Machine-learning estimates for known or invented materials (not simulated directly)

Mo14TiHf (space group No. 187) was studied in ML-DFT (r2SCAN), where its absorption cross section per unit volume of a small sphere in water from 700 to 1350 nm equals 3.55 μm²/μm³.

Within ML-DFT (r2SCAN), Zn4CuPd5 (space group No. 123) is found to have an absorption cross section per unit volume of a small sphere in water from 700 to 1350 nm of 5.13 μm²/μm³.

Y2NiGe4PdRu2 (space group No. 119) was studied in ML-DFT (r2SCAN), where its absorption cross section per unit volume of a small sphere in water from 700 to 1350 nm equals 6.48 μm²/μm³.

Within ML-DFT (r2SCAN), GaInTi2Sc2 (space group No. 187) is found to have an absorption cross section per unit volume of a small sphere in water from 700 to 1350 nm of 4.81 μm²/μm³.

Hf3Al2N5 (space group No. 156) was studied in ML-DFT (r2SCAN), where its absorption cross section per unit volume of a small sphere in water from 700 to 1350 nm equals 7.98 μm²/μm³.

ZnNi6Ir (space group P-6m2) was studied in ML-DFT (r2SCAN), where its absorption cross section per unit volume of a small sphere in water from 700 to 1350 nm equals 3.14 μm²/μm³.

InAu3Ca2 (space group No. 25) was studied in ML-DFT (r2SCAN), where its absorption cross section per unit volume of a small sphere in water from 700 to 1350 nm equals 7.00 μm²/μm³.

Within ML-DFT (r2SCAN), MgHo16Ca3N16 (space group No. 10) is found to have an absorption cross section per unit volume of a small sphere in water from 700 to 1350 nm of 21.4 μm²/μm³.

Within ML-DFT (r2SCAN), CuPd5Ge (space group No. 123) is found to have an absorption cross section per unit volume of a small sphere in water from 700 to 1350 nm of 5.32 μm²/μm³.

In3Rh2NiY3 (space group No. 29) was studied in ML-DFT (r2SCAN), where its absorption cross section per unit volume of a small sphere in water from 700 to 1350 nm equals 6.24 μm²/μm³.

La6RhSn2 (space group P-62m) was studied in ML-DFT (r2SCAN), where its absorption cross section per unit volume of a small sphere in water from 700 to 1350 nm equals 5.76 μm²/μm³.

CuPdMgY (space group No. 216) was studied in ML-DFT (r2SCAN), where its absorption cross section per unit volume of a small sphere in water from 700 to 1350 nm equals 2.75 μm²/μm³.